Machine-learning estimates, not calculations

{"formula": "theta-alumina", "case": "N_O–P_Al complex", "xc": "ML-estimated HSE", "binding energy (positive if they attract) (N_O(-1) + P_Al(+2) → N_O–P_Al(+1)) [eV]": 2.58}
{"formula": "rutile titanium dioxide", "case": "Al_Ti–Sc_Ti complex", "xc": "ML-estimated HSE", "binding energy (positive if they attract) (Al_Ti(-1) + Sc_Ti(-1) → Al_Ti–Sc_Ti(-2)) [eV]": -0.08}
{"formula": "2H-aluminum nitride", "case": "Mo_Al–Nᵢ complex", "xc": "ML-predicted HSE", "binding energy (positive if they attract) (Mo_Al(-1) + N_i(-1) → Mo_Al–N_i(-2)) [eV]": 1.76}
{"formula": "molybdenite (molybdenum disulfide)", "sg": "#194", "case": "I_S–Oᵢ complex", "xc": "ML-HSE", "binding energy (positive if they attract) (between neutral defects) [eV]": -0.09}
{"formula": "2H-tungsten diselenide", "case": "Clᵢ–Fᵢ complex", "xc": "ML-estimated HSE", "remark": "shallow levels aren't counted", "transition level below conduction band (0/-1) [eV]": 0.02}
{"formula": "cubic diamond (carbon)", "case": "Al_C–Clᵢ complex", "xc": "ML-estimated HSE", "remark": "shallow levels aren't counted", "transition level above valence band (-1/-2) [eV]": 4.99}
{"formula": "monoclinic hafnium oxide", "sg": "#14", "case": "Al_Hf–Oᵢ complex", "xc": "estimated HSE", "remark": "shallow levels aren't counted", "transition level below conduction band (-1/-3) [eV]": 2.91}
{"formula": "IGZO", "sg": "#10", "case": "La_Zn–W_In complex, an ordered alloy", "xc": "ML-HSE", "binding energy (positive if they attract) (La_Zn(+1) + W_In(+1) → La_Zn–W_In(+2)) [eV]": -0.15}